# Neural-network predictions for possibly hypothetical materials (not simulated directly)

ML-r2SCAN+rVV10 run on Mg₄Se₃S (space group I-42m) (remark: without LO-TO splitting) finished: highest optical phonon frequency at Γ = 337 cm-1
ML-r2SCAN+rVV10 run on LiAlS₂ (space group I-42d) (remark: without LO-TO splitting) finished: highest optical phonon frequency at Γ = 462 cm-1
ML-DFT-r2SCAN run on Ti₃Al₂B (space group P4₁32) (remark: without LO-TO splitting) finished: highest optical phonon frequency at Γ = 607 cm-1
ML-DFT-r2SCAN run on Gd₆TeO₁₂ (space group R-3) (remark: without LO-TO splitting) finished: highest optical phonon frequency at Γ = 690 cm-1
ML-DFT-r2SCAN run on YGe4N7 (space group P-42m) (remark: without LO-TO splitting) finished: highest optical phonon frequency at Γ = 974 cm-1
ML-r2SCAN+rVV10 run on Cs₆SeI₄ (space group P4/mnc) (remark: without LO-TO splitting) finished: highest optical phonon frequency at Γ = 126 cm-1
ML-r2SCAN+rVV10 run on Ba₉Al₂Se₈S₄ (space group P422) (remark: without LO-TO splitting) finished: highest optical phonon frequency at Γ = 433 cm-1
ML-DFT-r2SCAN run on TbAu₃O₆ (space group Pbcn) (remark: without LO-TO splitting) finished: highest optical phonon frequency at Γ = 712 cm-1